# Machine-learning estimates for materials that may not exist (not first-principles results)

Os(0001) on MgO(110) (rock salt structure) was studied in ML-r2SCAN+rVV10 with HSE06 band edges, where its electron barrier equals 3.18 eV. Within ML-r2SCAN+rVV10, In(101) on OsO2(110) (rutile structure) (remark: this method failed a lab check) is found to have a work of separation of 1.97 J/m². Within ML-r2SCAN, a single molybdenum impurity atom in hexagonal hafnium metal (P6$_{3}$/mmc) is found to have a heat of solution from its element of 1.16 eV. Within ML-r2SCAN with HSE06 band edges, Ti on Bi's site in Bi2O2S (P-3m1) (remark: further charges may be stable) is found to have a transition level above valence band (+1/0) of 1.75 eV. monoclinic GaZn$_{6}$Sb (C2/m) was studied in ML-r2SCAN, where its estimated band gap equals 0.00 eV. a film of t-ZrO$_{2}$ (001) on Rh (111) was studied in ML-r2SCAN+rVV10 (remark: this method failed a lab check), where its work of separation equals 1.89 J/m². Within ML-r2SCAN, a (31-2) slab of monoclinic In$_{4}$ScO$_{5}$ (C2/m) is found to have a surface energy of 0.57 J/m². Within ML-r2SCAN, Ba15Ca5S8O12 (Pbam) (remark: without LO-TO splitting) is found to have a highest zone-center phonon frequency of 471 cm⁻¹. Within ML-HSE06, rhombohedral TiFe$_{2}$MnO$_{6}$ (R3) is found to have an estimated band gap of 2.33 eV. trigonal PdRh$_{2}$ (P-3m1) was studied in ML-r2SCAN, where its estimated band gap equals 0.00 eV. the Hg$_{x}$Cd$_{1-x}$Te (x = 0.5)/ZnTe heterojunction grown on CdTe(001) was studied in ML-HSE06 + SOC (remark: this method failed a lab check), where its electron barrier from the first layer into the second equals 0.95 eV. orthorhombic HfCO$_{4}$ (Cmmm) was studied in ML-r2SCAN, where its bulk modulus equals 180 GPa. Within ML-r2SCAN+rVV10, glassy Sn$_{0.24}$Ge$_{0.31}$Sb$_{0.25}$Te$_{0.2}$ (remark: a learned potential made the glass) is found to have a formation energy of 0.08 eV/atom. orthorhombic Pt$_{3}$Al$_{3}$Co$_{2}$La (Amm2) was studied in ML-r2SCAN, where its plasma frequency equals 3.07 eV. Within ML-r2SCAN, hexagonal Nd$_{2}$NaRbO$_{4}$ (P6$_{3}$/mmc) (remark: 4f levels left out) is found to have an estimated band gap of 4.06 eV. A (11-20) slab of rhombohedral RuIr$_{7}$In$_{3}$Zr$_{12}$ (R3m) was studied in ML-r2SCAN, where its work function equals 3.80 eV. Within ML-r2SCAN+D4, Na2Ga2SiP4 (P-421m) (temperature: 300) is found to have a mean lattice thermal conductivity with one isotope of each element at 300 K by the Boltzmann equation in r2SCAN of 2.81 W/(m K). Within ML-GW (G0W0@r2SCAN), monoclinic Si$_{3}$As$_{2}$Se$_{3}$ (P2$_{1}$) is found to have an estimated band gap of 2.72 eV. Within ML-PBEsol, V2CrTi (Fm-3m) is found to have a resistivity at 300 K of 34.7 μΩ cm. A substitutional Yb impurity at the Hf site in monoclinic Hf$_{3}$TeO$_{8}$ (P2$_{1}$/c) was studied in ML-r2SCAN with HSE06 band edges (remark: further charges may be stable), where its transition level above valence band (0/-1) equals 1.23 eV. Within ML-r2SCAN with HSE06's shift, glassy Na$_{0.03}$Te$_{0.09}$Se$_{0.88}$ (remark: a learned potential made the glass; this method failed a lab check) is found to have an estimated Tauc gap of 1.22 eV. Within ML-r2SCAN+rVV10, monoclinic GaMgCuTe$_{3}$ (Cm) is found to have a mean lattice thermal conductivity with one isotope of each element at 300 K by the Boltzmann equation in r2SCAN of 8.0 W/(m K). Within ML-HSE06, monoclinic NiMn$_{2}$P$_{3}$O$_{12}$ (C2) is found to have an electronic permittivity of 3.77. amorphous Ge11Si6Bi57S26 was studied in ML-r2SCAN with HSE06's shift (remark: a learned potential made the glass; this method failed a lab check), where its estimated Tauc gap equals 0.66 eV.